Estimates for ideal, clean interfaces

I41md NbAs(001) on R-3m BaGeF6(11-20) | ML-predicted r²SCAN+rVV10 (remark: this method failed a lab check: work of separation) | work of separation: 1.01 J m-2
R-3m CuAlO2(01-12) on Fd-3m Co3O4(100) | ML-predicted r²SCAN+rVV10 | work of separation: 1.76 J m-2
LiPd (0001) [P-6m2] deposited on YB₆ (111) [Pm-3m] | ML-predicted r²SCAN+rVV10 | work of separation: 2.23 J m-2
MgGeP₂ (100) [I-42d] deposited on ZnGa₂O₄ (111) [Fd-3m] | ML-predicted r²SCAN+rVV10 | work of separation: 2.25 J m-2
In (001) [I4/mmm] deposited on La₂Sn₂O₇ (100) [Fd-3m] | ML-predicted r²SCAN+rVV10 (remark: this method failed a lab check: work of separation) | work of separation: 1.98 J m-2
Fm-3m Pd(100) on P63/mmc TlInS2(0001) | ML-predicted r²SCAN+rVV10 (remark: this method failed a lab check: work of separation) | work of separation: 1.13 J m-2
WC (11-20) [P-6m2] deposited on Nb₃B₄ (101) [Immm] | ML-predicted r²SCAN+rVV10 | work of separation: 4.69 J m-2
CuPd(110) on TiO2(001) (brookite structure) | ML-predicted r²SCAN+rVV10 (remark: this method failed a lab check: a work of adhesion's change between two substrates) | work of separation: 1.2 J m-2
TaB (001) [Cmcm] deposited on CuRhO₂ (01-12) [R-3m] | ML-predicted r²SCAN+rVV10 (remark: this method failed a lab check: work of separation) | work of separation: 3.56 J m-2
Fe (110) coating on N-terminated tungsten carbide-type TaN (10−12) | ML-predicted r²SCAN+rVV10 (remark: this method has passed no lab check, and failed one on pairs that react) | work of separation: 3.15 J m-2
MoSi₂ (101) [I4/mmm] deposited on FeAl₃Si₂ (110) [Pbcn] | ML-predicted r²SCAN+rVV10 | work of separation: 3.03 J m-2
TbHg (111) [Pm-3m] deposited on HfN (100) [Fm-3m] | ML-predicted r²SCAN+rVV10 | work of separation: 2.18 J m-2
Pm-3m NdZn(110) on Pmmn Cu3Al(100) | ML-predicted r²SCAN+rVV10 | work of separation: 2.48 J m-2
Cu₃Au (100) [Pm-3m] deposited on Pd (110) [Fm-3m] | ML-predicted r²SCAN+rVV10 | work of separation: 4 J m-2
I41md NbAs(001) on Cmc21 K2S3(010) | ML-predicted r²SCAN+rVV10 (remark: this method failed a lab check: work of separation) | work of separation: 2.98 J m-2
Y₂BiO₂ (001) [I4/mmm] deposited on MoO₃ (100) [Pnma] | ML-predicted r²SCAN+rVV10 (remark: this method failed a lab check: work of separation) | work of separation: 3.39 J m-2